Estimates, from a fitted model

Columns: ML-estimated mean atomic volume [Å³ per atom]; ML-estimated highest optical phonon frequency [wavenumbers]; ML-estimated bulk modulus B [GPa]; ML-estimated energy of formation [eV/atom]
Sr5Al2In2IrBrO13 is 14.07, 807, 124, -2.6
InCuSi is 17.36, 280, 89, 0.00
Cs2Zn3S4 is 25.8, 366, 31.2, -1.2
YH2ClO2 is 11.84, 2316, 66, -2.3
CaCu0.98Ba0.02SiH2O5 (P21/c) is 10.26, 2408, 77, -2.2
ordered InSb0.25P0.75 (P-43m) is 27.3, 314, 62, -0.28
Cs3Gd3Zn2Co3Se11 is 28.4, 260, 29.7, -1.3
NiH4SC6O2Cl2 is 13.65, 3280, 16.2, -0.35